Machine-learning estimates, not calculations

We ran ML-r²SCAN+rVV10 on BaHBr(001) [P4/nmm] on SrZnO2(100) [Pnma] and found that its interfacial work of separation is 0.3 J/m^2.
When Nb3Pt(100) [Pm-3n] on Nb3Al2C(100) [P4132] is calculated with ML-r²SCAN+rVV10, the interfacial work of separation is 4.9 J/m^2.
We ran ML-r²SCAN+rVV10 on Fe4N(100) [Pm-3m] on Bi2Te3(0001) [R-3m] (remark: this method failed a lab check: work of separation) and found that its interfacial work of separation is 2.1 J/m^2.
When Pbca HfO2(011) on Pnma SrZnO2(100) is calculated with ML-r²SCAN+rVV10, the interfacial work of separation is 1.4 J/m^2.
We ran ML-r²SCAN+rVV10 on BN(100) [F-43m] on IrF3(01-12) [R-3c] and found that its interfacial work of separation is 3.9 J/m^2.
When Ga(010) on VSi-ended V3Si(001) (A15 structure) is calculated with ML-r²SCAN+rVV10 (remark: this method has passed no lab check, and failed one on pairs that react), the interfacial work of separation is 3 J/m^2.
We ran ML-r²SCAN+rVV10 on Pnma SrRuO3(100) on Pnma LaInO3(100) (remark: this method failed a lab check: work of separation) and found that its interfacial work of separation is 3 J/m^2.
We ran ML-r²SCAN+rVV10 on Na(100) [Im-3m] on NbN(100) [Fm-3m] and found that its interfacial work of separation is 0.6 J/m^2.